A fitted model's guesses for materials that may not exist

crystal, method, remark, electron barrier [eV]
NbNi₃/O-terminated diamond (110), ML-r²SCAN with HSE06 band edges, this method failed a lab check, 3.57
ZrCr₂/AlGaAs₂ (001), ML-r²SCAN with HSE06 band edges, this method failed a lab check, 0.77